Machine-learning estimates, not calculations

{"compound": "α-quartz SiO2", "space_group": "P3221", "system": "Be on Si's site next to Sn on Si's site", "method": "ML-predicted HSE", "association energy for Be_Si^0 + Sn_Si^0 → (Be_Si–Sn_Si)^0 (positive if bound) [eV]": 0.82}
{"compound": "bixbyite indium oxide", "space_group": "Ia-3", "system": "beryllium-for-indium substitution next to the indium vacancy", "method": "estimated HSE", "association energy for Be_In^- + V_In^2- → (Be_In–V_In)^3- (positive if bound) [eV]": 0.09}
{"compound": "2H-aluminum nitride", "system": "titanium-for-aluminum substitution next to carbon at an interstitial site", "method": "estimated HSE", "association energy for neutral defects (positive if bound) [eV]": 1.65}
{"compound": "beta-silicon nitride", "system": "silicon vacancy next to iron at an interstitial site", "method": "surrogate HSE", "association energy for V_Si^4- + Fe_i^0 → (V_Si–Fe_i)^4- (positive if bound) [eV]": 2.04}